Machine-learning estimates, not calculations

Fm-3m Rh2P(100) on P6/mmm ThNi2(10-10); surrogate r2SCAN+rVV10; work of separation per unit area: 4.96 J/m²
V₂Se₉ (110) with a LaSF (001) overlayer; surrogate r2SCAN+rVV10; work of separation per unit area: 0.42 J/m²
Y₂BiO₂ (103) with a Li (100) overlayer; surrogate r2SCAN+rVV10; work of separation per unit area: 1.16 J/m²
LiZn (110) with a Li (111) overlayer; surrogate r2SCAN+rVV10; work of separation per unit area: 1.31 J/m²
YFeO₃ (110) with a ZrB₁₂ (111) overlayer; surrogate r2SCAN+rVV10 (remark: this method failed a lab check: work of separation); work of separation per unit area: 2.26 J/m²
I4/m Ti4O5(100) on F-43m SiC(100); surrogate r2SCAN+rVV10 (remark: this method failed a lab check: work of separation); work of separation per unit area: 4.25 J/m²
I4/mmm Y2BiO2(001) on F-43m CuBr(110); surrogate r2SCAN+rVV10 (remark: this method failed a lab check: work of separation); work of separation per unit area: 1.59 J/m²
BeSe (110) with a MgSe₂ (110) overlayer; surrogate r2SCAN+rVV10; work of separation per unit area: 0.52 J/m²
RbDyO₂ (101̄4) with a Ni (111) overlayer; surrogate r2SCAN+rVV10 (remark: this method failed a lab check: work of separation); work of separation per unit area: 1.07 J/m²
Cu₃Sn (021) with a TiSi (001) overlayer; surrogate r2SCAN+rVV10; work of separation per unit area: 2.19 J/m²
Pd (111) with a CoGe (110) overlayer; surrogate r2SCAN+rVV10; work of separation per unit area: 3.7 J/m²
Bi₂Al₄O₉ (010) with an AlAs (110) overlayer; surrogate r2SCAN+rVV10; work of separation per unit area: 0.79 J/m²
Fm-3m NbC(100) on P42/mnm CoF2(110); surrogate r2SCAN+rVV10 (remark: this method failed a lab check: work of separation); work of separation per unit area: 1.32 J/m²
Co₂B (211) with a Pb (100) overlayer; surrogate r2SCAN+rVV10; work of separation per unit area: 2.15 J/m²
LiTl (110) with an YNi₂ (110) overlayer; surrogate r2SCAN+rVV10; work of separation per unit area: 2.17 J/m²
ScNi₂ (111) with a V₃B₂ (110) overlayer; surrogate r2SCAN+rVV10; work of separation per unit area: 5.06 J/m²